Properties predicted by machine learning for real and hypothetical materials (not simulated directly):

Calculations on a TiV2O7(010) slab in C2/c (from the bulk band edges) with ML-r2SCAN+U yield a VBM depth below vacuum of 8.4 eV.
With ML-HSE06, we obtain for a Sc3InSe6(10-13) slab in P-6m2 (from the bulk band edges) a VBM depth below vacuum of 6.0 eV.
Calculations on a ZnAl2GeN4(101) slab in I-42m (from the bulk band edges) with ML-HSE06 yield a VBM depth below vacuum of 6.7 eV.
With ML-HSE06, we obtain for a chromium trioxide(001) slab in P-421m (from the bulk band edges) a VBM depth below vacuum of 9.2 eV.
With ML-HSE06, we obtain for an Ag2ZnSiTe2Se2(10-1) slab in C2 (from the bulk band edges) a VBM depth below vacuum of 5.7 eV.
With ML-HSE06, we obtain for a Sr2YGaTe5(010) slab in Cmc21 (from the bulk band edges) a VBM depth below vacuum of 5.9 eV.
With ML-r²SCAN, we obtain for a SrSn2O3(010) slab in C2/c (from the bulk band edges) a VBM depth below vacuum of 4.3 eV.
Calculations on a Ca5Ga6O14(100) slab in P21/c (from the bulk band edges) with ML-r²SCAN yield a VBM depth below vacuum of 6.1 eV.
Calculations on the (001) surface of ZnIn2O4 in P21/c (from the bulk band edges) with ML-HSE06 yield a VBM depth below vacuum of 7.4 eV.
With ML-HSE06, we obtain for the (100) surface of C8H10O3 in P-1 (from the bulk band edges) a VBM depth below vacuum of 6.1 eV.
Calculations on the (0001) surface of Zn2Ge2AsP3 in R-3c (from the bulk band edges) with ML-HSE06 yield a VBM depth below vacuum of 4.8 eV.
Calculations on a LiNdSe2(10-11) slab in R-3m (from the bulk band edges) with ML-r2SCAN+rVV10 (remark: 4f levels left out) yield a VBM depth below vacuum of 5.4 eV.
Calculations on a Ra3Lu2O6(001) slab in I4/mmm (from the bulk band edges) with ML-r²SCAN yield a VBM depth below vacuum of 4.1 eV.
Calculations on the (001) surface of InSbO in Pnma (from the bulk band edges) with ML-r2SCAN+rVV10 yield a VBM depth below vacuum of 5.0 eV.
Calculations on a Be3AlV2O8(10-2) slab in P21/m (from the bulk band edges) with ML-HSE06 yield a VBM depth below vacuum of 5.8 eV.
Calculations on a ScAlFe2Te2O12(11-22) slab in P-31c (from the bulk band edges) with ML-HSE06 yield a VBM depth below vacuum of 8.5 eV.
With ML-HSE06, we obtain for a Sr6Te2O3S(311) slab in C2/m (from the bulk band edges) a VBM depth below vacuum of 4.1 eV.
With ML-HSE06, we obtain for the (001) surface of Bi2HfO4S in P4/mmm (from the bulk band edges) a VBM depth below vacuum of 6.3 eV.
With ML-HSE06, we obtain for an arsenic(V) oxide(010) slab in Fdd2 (from the bulk band edges) a VBM depth below vacuum of 11.2 eV.
With ML-r2SCAN+rVV10, we obtain for the (111) surface of Mg2Sc2O5 in Pbam (from the bulk band edges) a VBM depth below vacuum of 6.0 eV.
Calculations on a SrZr(BO3)2(0001) slab in R-3c (from the bulk band edges) with ML-r²SCAN yield a VBM depth below vacuum of 4.7 eV.
Calculations on a Ba3Ti2B6O16(001) slab in P-1 (from the bulk band edges) with ML-HSE06 yield a VBM depth below vacuum of 7.0 eV.
With ML-HSE06, we obtain for the (31-1) surface of Cs2Sn3Cl8 in C2/m (from the bulk band edges) a VBM depth below vacuum of 6.2 eV.
With ML-r²SCAN, we obtain for a zirconium dioxide(101) slab in P42/mnm (from the bulk band edges) a VBM depth below vacuum of 7.1 eV.